Estimated by a model fitted to DFT

Calculations on trigonal HfTe₂(0001)/tetragonal CoSn₂(101) with estimated r²SCAN+rVV10 yield a work of separation of 0.36 J/m². With estimated r²SCAN+rVV10, we obtain for tetragonal TaO₂(100)/cubic NbO(100) a work of separation of 2.22 J/m². Calculations on C2/m TiO(20-1) on Fm-3m SrCl2(111) with estimated r²SCAN+rVV10 (remark: this method failed a lab check: work of separation) yield a work of separation of 0.43 J/m². With estimated r²SCAN+rVV10, we obtain for trigonal SrSb₂O₆(101̄2)/tetragonal ZrO₂(100) a work of separation of 2.08 J/m². Calculations on Pmmn Cu3Al(001) on P-3m1 Ta2C(10-10) with estimated r²SCAN+rVV10 yield a work of separation of 4.2 J/m². With estimated r²SCAN+rVV10, we obtain for Td-TaIrTe₄(001)/orthorhombic Sr₂In₂O₅(100) (remark: this method failed a lab check: work of separation) a work of separation of 0.55 J/m². Calculations on orthorhombic Ba₂ZnAs₂(010)/cubic CsCl(110) with estimated r²SCAN+rVV10 yield a work of separation of 0.42 J/m². Calculations on I4/mcm W2B(001) on Fm-3m Au(110) with estimated r²SCAN+rVV10 yield a work of separation of 3.73 J/m². Calculations on Immm Ti3B4(001) on Fm-3m SnTe(100) with estimated r²SCAN+rVV10 (remark: this method failed a lab check: work of separation) yield a work of separation of 2.13 J/m². Calculations on hexagonal Zr₅Ge₃(101̄0)/hexagonal La(0001) with estimated r²SCAN+rVV10 yield a work of separation of 2.53 J/m². Calculations on C40 TaGe₂(0001)/orthorhombic NiSi(001) with estimated r²SCAN+rVV10 yield a work of separation of 2.74 J/m². Calculations on cubic ZnFe₂O₄(110)/cubic InP(110) with estimated r²SCAN+rVV10 yield a work of separation of 1.25 J/m². Calculations on hexagonal ScAl₃C₃(0001)/layered LiNbO₂(0001) with estimated r²SCAN+rVV10 yield a work of separation of 2.51 J/m². With estimated r²SCAN+rVV10, we obtain for rhombohedral BiAlO₃(112̄0)/fluorite-type HgF₂(110) a work of separation of 1.95 J/m². Calculations on the Pd(001)/Sr₂TiO₄(001) interface with estimated r²SCAN+rVV10 (remark: this method failed a lab check: a work of adhesion's change between two substrates) yield a work of separation of 1.2 J/m². With estimated r²SCAN+rVV10, we obtain for M-LiTa₃O₈(010)/orthorhombic SrCaSi(100) a work of separation of 1.58 J/m². Calculations on hexagonal VP(101̄0)/monoclinic TaSb₂(001) with estimated r²SCAN+rVV10 yield a work of separation of 2.41 J/m². Calculations on zircon-type YVO₄(110)/hexagonal Ba₄Ta₂O₉(0001) with estimated r²SCAN+rVV10 yield a work of separation of 0.84 J/m². With estimated r²SCAN+rVV10, we obtain for tetragonal Ga₂AsP(112) [zincblende (110)]/hexagonal MoS₂(0001) a work of separation of 0.26 J/m². With estimated r²SCAN+rVV10, we obtain for trigonal Ni₂In₃(011̄1)/orthorhombic Ba₅Sb₄(100) (remark: this method failed a lab check: work of separation) a work of separation of 1.3 J/m². Calculations on hexagonal Mg(101̄0)/hexagonal Mo₂GaC(0001) with estimated r²SCAN+rVV10 yield a work of separation of 3.5 J/m². With estimated r²SCAN+rVV10, we obtain for bcc Mo(110)/rhombohedral Ti₂O₃(0001) a work of separation of 2.31 J/m². With estimated r²SCAN+rVV10, we obtain for fcc Pt(110)/monoclinic Sb₂AsS₂(201̄) (remark: this method failed a lab check: work of separation) a work of separation of 2.38 J/m². Calculations on P63/mmc Na3As(0001) on F-43m AlSb(110) with estimated r²SCAN+rVV10 yield a work of separation of 0.41 J/m². With estimated r²SCAN+rVV10, we obtain for Pnnm CuSe2(101) on Fm-3m Cu(111) a work of separation of 1.79 J/m². With estimated r²SCAN+rVV10, we obtain for orthorhombic SrBi₂Ta₂O₉(100)/PbFCl-type NdOCl(001) a work of separation of 0.91 J/m². Calculations on β′-NbRu(101)/rhombohedral CsICl₂(101̄1) with estimated r²SCAN+rVV10 (remark: this method failed a lab check: work of separation) yield a work of separation of 2.32 J/m². Calculations on tetragonal Hf₃Si₂(110)/tetragonal Ta₂Se(001) with estimated r²SCAN+rVV10 yield a work of separation of 1.97 J/m². With estimated r²SCAN+rVV10, we obtain for P63/mcm Sc5Si3(0001) on F-43m AlAs(111)B (remark: this method failed a lab check: work of separation) a work of separation of 2.36 J/m². Calculations on P63/mmc Zr2InN(0001) on P63/mmc SrCuAs(10-10) with estimated r²SCAN+rVV10 (remark: this method failed a lab check: work of separation) yield a work of separation of 2 J/m². With estimated r²SCAN+rVV10, we obtain for rhombohedral GeTe(112̄0)/rhombohedral KTbS₂(101̄4) a work of separation of 0.43 J/m². Calculations on CsCl-type NdCd(110)/cubic CsAu(110) with estimated r²SCAN+rVV10 (remark: this method failed a lab check: work of separation) yield a work of separation of 0.95 J/m².